ML estimates:

crystal; symmetry; case; theory; remark; result
Y2GeO5; P21/c; T = 300 K; ML-DFT (r2SCAN); -; thermal diffusivity of the lattice 1.30 mm²/s
TaSnScSe6; P42nm; -; ML-DFT (r2SCAN); -; electron DOS mass mde 0.62 m₀
Y3P7Pb7SCl10; Amm2; -; ML-r²SCAN+rVV10; -; cell volume per atom 26.2 Å3/atom
In7SnY2; P4mm; -; ML-DFT (r2SCAN); -; interband contribution to ε2 at 1.25 eV 49.0
ZrSc3K3Te8; R-3m; -; ML-r²SCAN shifted to the HSE06 gap; -; refractive index n (λ → ∞) 2.83
PdFeY2O6; R3; -; ML-r²SCAN+U; -; energy gain of the FM state over the most stable alternative spin configuration -37 meV per magnetic atom
Sr8Ti3Zn4Ag6GeRh2; I4/m; -; ML-DFT (r2SCAN); -; interband contribution to ε2 at 3 eV 8.1
P3221 SiO2(10-10) on I41/amd YVO4(100); -; -; ML-r²SCAN+rVV10 with HSE06 band edges; -; ΔEc (SiO2 relative to YVO4) 3.03 eV
NpNiCaO5; C2/c; -; ML-r²SCAN+U; -; saturation magnetization 0.119 T
ScSi2Al2; P-3m1; -; ML-DFT (r2SCAN); -; N(EF) 0.325 per eV per atom
Ga2Si2O7; P21/c; cobalt substitutional on gallium; ML-DD-RSH-CAM; further charges may be stable; transition level ε(0/-) measured down from the CBM 3.45 eV
Zn3Al2Ca2; C2/m; -; ML-DFT (r2SCAN); -; atomisation energy per atom including spin-orbit effects 2.53 eV per atom
MoCaSr2O6; P21/c; -; ML-r²SCAN+U; -; E(next same-spin CB) − E(lowest CB) 0.04 eV
V4Rh2CaO12; C2; -; ML-r²SCAN+U; -; hole density-of-states effective mass 5.2 m₀
CdMg3Se4; P-43m; -; ML-hybrid DFT (HSE06); -; birefringence 0.000
Mn4Zr3As4; Pm; -; ML-DFT (r2SCAN); -; C13 56 GPa